Estimated by a model fitted to DFT

compound, space group, system, functional, remark, result
baddeleyite-type HfO₂, -, (Mo_{Hf} + S_{O}) complex, ML-DFT-HSE06, shallow levels aren't counted, (2+/+) CTL below the CBM 3.11 eV
tetragonal SrTiO3, I4/mcm, Cd on Sr's site next to Ta on Sr's site, estimated DFT-HSE06, -, "complex binding energy (neutral defects, positive if bound) 0.02 eV"
cuprite Cu₂O, "Pn3̄m, No. 224", "Niᵢ diffusion, q = +2", surrogate DFT-HSE06, -, migration barrier 0.52 eV
HfSiO4, I41/amd, Be on Hf's site next to a vacancy of Hf, ML-predicted DFT-HSE06, shallow levels aren't counted, (2-/3-) CTL below the CBM 4.91 eV
AlN, -, (Mo_{Al} + Si_{Al}) complex, ML-estimated DFT-HSE06, shallow levels aren't counted, (0/-) CTL above the VBM 5.04 eV
GaSb, -, (B_{Ga} + Si_{Sb}) complex, ML-DFT-HSE06, -, "complex binding energy (B_{Ga}⁰ + Si_{Sb}⁻ ⇌ (B_{Ga}-Si_{Sb})⁻, positive if bound) -0.13 eV"
hexagonal BN, "P6₃/mmc, No. 194", "Ruᵢ diffusion, q = 0", estimated DFT-HSE06, -, migration barrier 0.37 eV
CuAu-I ordered In₀.₅Ga₀.₅As, -, "(Be_{Ga} + Nb_{In}) complex, alloy with ordered site occupancy", ML-estimated DFT-HSE06, -, "complex binding energy (Fermi level at the conduction band minimum, positive if bound) 0.04 eV"
rhombohedral LaAlO₃, "R3̄c, No. 167", (Y_{Al} + Naᵢ) complex, estimated DFT-HSE06, -, "complex binding energy (Fermi level at the conduction band minimum, positive if bound) 0.13 eV"
InGaZnO4, P2/m, "N on O's site next to Na on In's site, an ordered alloy", surrogate DFT-HSE06, shallow levels aren't counted, (3+/2+) CTL above the VBM 0.98 eV
CaF₂, "Fm3̄m, No. 225", (S_{F} + Hᵢ) complex, surrogate DFT-HSE06, -, "complex binding energy (S_{F}³⁺ + Hᵢ⁺ ⇌ (S_{F}-Hᵢ)⁴⁺, positive if bound) -0.87 eV"
GaP, -, "Auᵢ diffusion, q = +1", ML-DFT-HSE06, -, migration barrier 0.54 eV
cubic Sc₂O₃, "Ia3̄, No. 206", (Be_{Sc} + Ga_{O}) complex, surrogate DFT-HSE06, shallow levels aren't counted, (2-/3-) CTL below the CBM 0.54 eV
hexagonal La₂O₃, -, (Ge_{La} + Cuᵢ) complex, ML-DFT-HSE06, shallow levels aren't counted, (2-/3-) CTL above the VBM 4.91 eV
α-Al₂O₃, "R3̄c, No. 167", (Ca_{Al} + Fᵢ) complex, surrogate DFT-HSE06, shallow levels aren't counted, (-/2-) CTL above the VBM 2.47 eV
garnet Y₃Al₅O₁₂, "Ia3̄d, No. 230", "Geᵢ diffusion, q = +4", surrogate DFT-r2SCAN, -, migration barrier 1.35 eV